Surrogate-model predictions

Formula; Method; Remark; Separation work [J m-2]
Sr2ZnN2(001) (I4/mmm) with a ScSi(010) (Cmcm) overlayer; ML-estimated r2SCAN+rVV10; this method failed a lab check: work of separation; 2.61
P63/mmc Tl(10-10) on Cmcm VB(111); ML-estimated r2SCAN+rVV10; -; 1.62
Pm-3m CoGa(110) on I4/mcm V5Si3(110); ML-estimated r2SCAN+rVV10; -; 4.08
Au(111) (Fm-3m) with a LaZn(100) (Pm-3m) overlayer; ML-estimated r2SCAN+rVV10; -; 2.91
LaN(100) (Fm-3m) with a Zn(0001) (P6_3/mmc) overlayer; ML-estimated r2SCAN+rVV10; this method failed a lab check: work of separation; 1.25
ZrO2(100) (Pca2_1) with a WB(001) (I4_1/amd) overlayer; ML-estimated r2SCAN+rVV10; this method failed a lab check: work of separation; 1.67
ZnAl2O4(100) (Fd-3m) with a CsAu(100) (Pm-3m) overlayer; ML-estimated r2SCAN+rVV10; -; 1.75
MgGeAs2(100) (I-42d) with a CaHI(001) (P4/nmm) overlayer; ML-estimated r2SCAN+rVV10; -; 0.17
TaNi2(112) (I4/mmm) with a LaNi2(111) (Fd-3m) overlayer; ML-estimated r2SCAN+rVV10; -; 3.44
Ba3V2O8(0001) (R-3m) with a CrB(021) (Cmcm) overlayer; ML-estimated r2SCAN+rVV10; this method failed a lab check: work of separation; 0.46
GaS(0001) (P6_3/mmc) with a Pd(100) (Fm-3m) overlayer; ML-estimated r2SCAN+rVV10; this method failed a lab check: work of separation; 1.17
LiAlGe(110) (F-43m) with a SrP(10-10) (P-62m) overlayer; ML-estimated r2SCAN+rVV10; -; 1.16
CoPt(001) (P4/mmm) with an YGe(001) (Cmcm) overlayer; ML-estimated r2SCAN+rVV10; -; 3.3
LaZn5(0001) (P6/mmm) with a Rh(100) (Fm-3m) overlayer; ML-estimated r2SCAN+rVV10; -; 4.39
P63/mmc V2AlC(10-10) on I41/amd WB(112); ML-estimated r2SCAN+rVV10; -; 2.57
PdGe(101) (Pnma) with a Nb3B4(001) (Immm) overlayer; ML-estimated r2SCAN+rVV10; -; 3.62